Estimates for ideal, clean interfaces

crystal & functional & remark & interfacial work of separation [J m⁻²] \\
\hline
K3AuO(110) [Pm-3m]/NdNbO4(010) [C2/c] interface & ML-estimated r²SCAN+rVV10 & - & 0.59 \\
TiSi2(021) [Cmcm]/Cu3TaS4(110) [P-43m] interface & ML-estimated r²SCAN+rVV10 & this method failed a lab check: work of separation & 1.23 \\
Fm-3m PtIn2(111) on Fm-3m Al(110) & ML-estimated r²SCAN+rVV10 & - & 1.87 \\
Y2BiO2(103) [I4/mmm]/LaCu2(10-10) [P6/mmm] interface & ML-estimated r²SCAN+rVV10 & - & 1.7 \\
HfO2(011) [Pbca]/KAlF4(102) [P4/mbm] interface & ML-estimated r²SCAN+rVV10 & - & 0.82 \\
V3Ge(111) [Pm-3n]/ZnO(0001)A [P63mc] interface & ML-estimated r²SCAN+rVV10 & this method failed a lab check: work of separation & 3.92 \\
P63/mmc C(0001) on Pna21 MgSiN2(100) & ML-estimated r²SCAN+rVV10 & this method failed a lab check: work of separation & 0.45 \\
CoSi(110) [P213]/ZrSiO4(100) [I41/amd] interface & ML-estimated r²SCAN+rVV10 & this method failed a lab check: work of separation & 0.97 \\
C2/m NbTe2(20-1) on C2/m ZnV2O6(201) & ML-estimated r²SCAN+rVV10 & this method failed a lab check: work of separation & 0.33 \\
Ir(001)/BeAl2O4(101) & ML-estimated r²SCAN+rVV10 & this method failed a lab check: a work of adhesion's change between two substrates & 1.59 \\
Pm-3m NdHg(111) on 4H SiC(0001)B & ML-estimated r²SCAN+rVV10 & this method failed a lab check: work of separation & 3.54 \\
CuInSe2(110) [I-42d]/LaSeF(0001) [P63/mmc] interface & ML-estimated r²SCAN+rVV10 & - & 0.7 \\
CdSe(11-20) [P63mc]/ZrMo2O8(20-1) [C2/c] interface & ML-estimated r²SCAN+rVV10 & - & 0.47 \\
HfMo2(110) [Fd-3m]/RuO2(100) [P42/mnm] interface & ML-estimated r²SCAN+rVV10 & - & 5.62 \\
Im-3m W(110) on P63mc PbI2(0001) & ML-estimated r²SCAN+rVV10 & this method failed a lab check: work of separation & 0.54 \\
TmIn3(111) [Pm-3m]/In(001) [I4/mmm] interface & ML-estimated r²SCAN+rVV10 & - & 1.27 \\
P4/mbm V3B2(100) on Pm-3m BaZrO3(100) & ML-estimated r²SCAN+rVV10 & this method failed a lab check: work of separation & 2.66 \\
Ir(001)/NiGe(210) & ML-estimated r²SCAN+rVV10 & this method has passed no lab check, and failed one on pairs that react & 3.97 \\
P4/mbm Ta3B2(100) on Fm-3m Th(100) & ML-estimated r²SCAN+rVV10 & - & 3.24 \\
Cd(0001) [P63/mmc]/HfTe5(021) [Cmcm] interface & ML-estimated r²SCAN+rVV10 & - & 0.4 \\
PdAs2(100) [Pa-3]/PtGe2(010) [Pnnm] interface & ML-estimated r²SCAN+rVV10 & - & 1.89 \\
K2Se3(010) [Cmc21]/BaSnF6(01-12) [R-3] interface & ML-estimated r²SCAN+rVV10 & - & 0.53 \\
Ta6S(100) [C2/c]/ScAlO3(001) [Pnma] interface & ML-estimated r²SCAN+rVV10 & this method failed a lab check: work of separation & 2.1 \\
Cu2ZnGeS4(001) [I-42m]/GaN(10-10) [P63mc] interface & ML-estimated r²SCAN+rVV10 & - & 0.89 \\
Ti2InN(0001) [P63/mmc]/Tm2O2S(0001) [P-3m1] interface & ML-estimated r²SCAN+rVV10 & this method failed a lab check: work of separation & 2.78 \\
CoGa(110) [Pm-3m]/LaRu2(100) [Fd-3m] interface & ML-estimated r²SCAN+rVV10 & - & 3.06 \\
P63/mmc Ti2AlN(0001) on I-42d ZnSnSb2(110) & ML-estimated r²SCAN+rVV10 & this method failed a lab check: work of separation & 2.81 \\
Rb2PtCl6(100) [Fm-3m]/Na2PtO2(010) [Immm] interface & ML-estimated r²SCAN+rVV10 & - & 0.78 \\
V3S(110) [I-42m]/In4Te3(010) [Pnnm] interface & ML-estimated r²SCAN+rVV10 & this method failed a lab check: work of separation & 0.9 \\
I4/mmm In(101) on P63/mmc Hf(10-10) & ML-estimated r²SCAN+rVV10 & - & 2.58 \\
P63/mmc Ti2InN(0001) on C2/m Nb6C5(021) & ML-estimated r²SCAN+rVV10 & - & 3.86 \\
R-3m RbLaSe2(0001) on P42/mnm SnO2(101) & ML-estimated r²SCAN+rVV10 & - & 0.4 \\